Learned estimates of DFT results for known or invented materials:

[ML-r²SCAN+rVV10] magnesium telluride (space group P6_3/mmc), neutral tellurium monovacancy, Te-rich conditions: ΔEf = 3.51 eV